Estimated by a model fitted to DFT

## face-centered cubic Al(100)/rhombohedral Sr₂NBr(10-14) interface
ML-estimated r²SCAN+rVV10 results
remark: this method failed a lab check: work of separation
work of separation: 1.04 J m⁻²

## P-6m2 InSe(0001) on P63/mmc MoTe2(0001)
ML-estimated r²SCAN+rVV10 results
work of separation: 0.24 J m⁻²

## P63/mmc NbSe2(0001) on P-3m1 Pd3P2S8(0001)
ML-estimated r²SCAN+rVV10 results
remark: this method failed a lab check: work of separation
work of separation: 0.15 J m⁻²

## Ag(001) on LaInO3(001) (orthorhombic perovskite structure)
ML-estimated r²SCAN+rVV10 results
remark: this method failed a lab check: a work of adhesion's change between two substrates
work of separation: 1 J m⁻²

## cubic ScPd₃(100)/hexagonal Ru₇B₃(10-10) interface
ML-estimated r²SCAN+rVV10 results
work of separation: 3.92 J m⁻²

## Fm-3m Ir(110) on Pm-3m PdCu3(110)
ML-estimated r²SCAN+rVV10 results
work of separation: 5.38 J m⁻²

## A15 W(110)/cubic CoGa(110) interface
ML-estimated r²SCAN+rVV10 results
work of separation: 4.38 J m⁻²

## Pm-3m TmTl(100) on Fm-3m Au(111)
ML-estimated r²SCAN+rVV10 results
work of separation: 3.25 J m⁻²

## Ba(110) coating on CaTiO₃(001)
ML-estimated r²SCAN+rVV10 results
remark: this method failed a lab check: a work of adhesion's change between two substrates
work of separation: 1.13 J m⁻²

## CsCl-type TbMg(111)/cubic ZrRh₃(111) interface
ML-estimated r²SCAN+rVV10 results
work of separation: 3.37 J m⁻²

## tetragonal V₃B₂(100)/tetragonal Ca₄Sb₂O(001) interface
ML-estimated r²SCAN+rVV10 results
remark: this method failed a lab check: work of separation
work of separation: 1.69 J m⁻²

## matlockite-type BaHCl(001)/orthorhombic Zn₂SnO₄(001) [spinel (100)] interface
ML-estimated r²SCAN+rVV10 results
work of separation: 0.62 J m⁻²

## Cu₃Au(111) coating on Mg-terminated MgB₂(0001)
ML-estimated r²SCAN+rVV10 results
remark: this method has passed no lab check, and failed one on pairs that react
work of separation: 2.75 J m⁻²

## Fm-3m Mg2Sn(111) on P-421m BaS3(101)
ML-estimated r²SCAN+rVV10 results
work of separation: 0.77 J m⁻²

## hexagonal ZnO(10-10)/anticotunnite Cs₂S(001) interface
ML-estimated r²SCAN+rVV10 results
work of separation: 0.73 J m⁻²

## face-centered cubic Pd(110)/orthorhombic perovskite SrNbO₃(100) interface
ML-estimated r²SCAN+rVV10 results
work of separation: 3.31 J m⁻²

## Im-3m Mo(100) on Pnma TiB(001)
ML-estimated r²SCAN+rVV10 results
work of separation: 7.09 J m⁻²

## P213 RhSi(110) on P63/mcm Zr5Ge3(10-10)
ML-estimated r²SCAN+rVV10 results
work of separation: 3.69 J m⁻²

## Mg(0001) on Si-ended V3Si(111) (A15 structure)
ML-estimated r²SCAN+rVV10 results
remark: this method has passed no lab check, and failed one on pairs that react
work of separation: 2.05 J m⁻²

## Ni(001) on Re-ended ReB2(0001) (rhenium diboride structure)
ML-estimated r²SCAN+rVV10 results
remark: this method has passed no lab check, and failed one on pairs that react
work of separation: 5.6 J m⁻²

## tetragonal W₂B(211)/NaCl-type KH(100) interface
ML-estimated r²SCAN+rVV10 results
remark: this method failed a lab check: work of separation
work of separation: 1.23 J m⁻²

## Tl(0001) coating on V-terminated V₃Si(001)
ML-estimated r²SCAN+rVV10 results
remark: this method has passed no lab check, and failed one on pairs that react
work of separation: 1.84 J m⁻²

## tetragonal W₂B(211)/hexagonal Ti₂GaC(0001) interface
ML-estimated r²SCAN+rVV10 results
work of separation: 5.5 J m⁻²

## cubic ZrIr₃(100)/hexagonal MoS₂(0001) interface
ML-estimated r²SCAN+rVV10 results
remark: this method failed a lab check: work of separation
work of separation: 2.01 J m⁻²